Mg2Zn3As2Au3 (F-43m, no. 216)
functional: ML-DFT (r2SCAN)
energy of formation: -0.26 eV per atom

amorphous gallium-germanium-arsenic-tellurium-selenium (12 at.% Ga, 35 at.% Ge, 21 at.% As, 26 at.% Te and 6 at.% Se)
functional: ML-r2SCAN+D3
remark: a learned potential made the glass
formation energy: -0.04 eV/atom

V3Se3I (P3m1, no. 156)
functional: ML-DFT (r2SCAN)
static permittivity: 12.6

HfVN3 (C2/c), (101) surface, from the bulk band edges
functional: ML-hybrid DFT (HSE06)
ionization potential: 6.58 eV